According to ML-r²SCAN+rVV10, tetragonal manganese iron sulfide Mn4FeS5 in P4/n, #85 has a bulk elastic modulus of 26 GPa.
At the ML-r²SCAN+rVV10 level, In3Se in R-3m shows a bulk elastic modulus of 45 GPa.
At the ML-r2SCAN meta-GGA level, Rh4Ca3Mn in I4/mmm shows a bulk elastic modulus of 94 GPa.
According to ML-r2SCAN meta-GGA, orthorhombic sodium calcium chloride Na4CaCl6 in Cmcm, #63 has a bulk elastic modulus of 27 GPa.
According to ML-r2SCAN meta-GGA, tetragonal ScPb intermetallic in P4/mmm, #123 has a bulk elastic modulus of 67 GPa.
According to ML-r²SCAN+rVV10, trigonal yttrium indium oxide Y4In2O9 in P-3c1, #165 has a bulk elastic modulus of 158 GPa.
At the ML-r²SCAN+rVV10 level, monoclinic barium gallium copper selenide Ba3Ga5Cu3Se12 in P21/c, #14 shows a bulk elastic modulus of 42 GPa.
At the ML-r²SCAN+rVV10 level, orthorhombic Bi3Ag6CaSe3F12 in Cmcm, #63 shows a bulk elastic modulus of 63 GPa.